A machine-learned model estimated all of the following values to approximate the stated functional; they are not calculations or measurements. Some random noise has been added.

With ML-HSE06, the binding energy (energy released when two neutral defects form a neutral pair) for substitutional Ag and the Na interstitial on neighbouring sites in Si (Fd-3m) is 1.4 eV.
Question: For an interstitial H atom at the Si(001) face beneath a layer of Sc (remark: an idealized interface), what is the segregation energy per dopant atom in ML-r2SCAN? Answer: about -1.9 eV.
With ML-r2SCAN, the interface segregation energy (referenced to the dopant inside the semiconductor, negative if the best interface site attracts it) for the TaMoN/Ge(001) heterointerface hosting a single Zn atom replacing Ge (remark: an idealized interface) is -0.9 eV.
The best-site segregation energy (interface minus semiconductor interior) that ML-r2SCAN assigns to the Na_i defect at an interface site in the Zr3Au/Ge(001) stack (remark: an idealized interface) is -1.46 eV.
The ML-HSE06 data give the binding energy (separated minus paired, all defects neutral) for the first-neighbour pair formed by the Na interstitial and Al substituting for Si in silicon as 1.64 eV.
We report the ML-r2SCAN+rVV10 work of separation for the Rh(111)/corundum-type In2O3(0001) interface after the addition of an amount of Cr equivalent to 1/2 ML (remark: this method failed a lab check: a work of adhesion's change between two substrates) as about 3.5 J/m².
The ML-r2SCAN value of the separation energy per unit area (after relaxation, impurity kept on the side that minimizes the energy) for the Li(110)/TaN-ended ε-Fe2N-type Ta2N(-12-11) interface with an amount of N equivalent to 1/2 ML (remark: not checked against measurements) is 1.6 J/m².
